Estimates, from a fitted model

Columns: ML-estimated band gap [electron volts]; ML-estimated highest phonon frequency [cm⁻¹]
LiCdSb (lithium cadmium antimonide), 0.62 230
K2NbAgTe4, 1.4 250
Na2S2Mo3O16, 3.1 1200
Tl2ZnSiTe4, 1.0 350
Zn3Se4 (zinc selenide), 1.8 240
Cu3NbTe3S, 1.4 360
Hg4As2Br3, 1.6 230
Cs0.7Rb0.3EuS2 (cesium rubidium europium sulfide), 1.9 270